README: all listed values are machine-learned estimates of what the stated method would give and should not be cited as calculations or measurements. Some random noise has been added.

For a single Mo interstitial as a nearest neighbour of H at a site normally held by N in GaN (P63mc), the neutral complex binding energy expected from ML-estimated HSE06 is about 3.7 eV.
At the ML-estimated HSE06 level, the neutral-pair binding energy (positive when the pair is more stable than its separate neutral parts) for a defect pair in silicon with In occupying one Si site next to Sc substituting for Si is 0.6 eV.
Turning to an interface holding H at an areal density of 6.3 nm^-2 between W(110) and Ti-ended Ti5Si3(0001) (Mn5Si3 structure) (remark: not checked against measurements), the ML-estimated r2SCAN impurity-modified work of separation amounts to 3.0 J/m².
Note that the ML-estimated HSE06 neutral complex binding energy for Pt on a host lattice site paired with Sn on the Ge sublattice at nearest-neighbour distance in Ge is 0.30 eV.
The ML-estimated r2SCAN functional places the interfacial work of separation (both surfaces relaxed, impurity retained by the one that binds it more strongly) for CuAu(101) on MoO2(-101) (tugarinovite structure) with 3.7 atoms of B per square nanometre between them (remark: not checked against measurements) at 0.62 J/m².
The relaxed separation work for Rh(111) on β-gallia-type Ga2O3(100) with Si at a coverage of 0.61 ML where the two meet (remark: not checked against measurements), according to ML-estimated r2SCAN, is 0.18 J/m².
Q: What is the ML-estimated HSE06 association energy (energy released on pairing, with all species neutral) for the nearest-neighbour pair of an interstitial O atom and the H_O substitutional defect in anatase TiO2? A: 3.6 eV.
Going by ML-estimated r2SCAN, the segregation energy (energy change on moving the dopant from inside the semiconductor to its most stable interface site) for the ZrGe2/Si(001) heterointerface hosting Co at an interstitial site (remark: an idealized interface) should be -2.17 eV.
Going by ML-estimated HSE06, the binding energy of the added interstitial for the dopant-decorated vacancy SbV in germanium with an extra B atom between lattice sites attached (remark: all defects neutral) should be 5.3 eV.
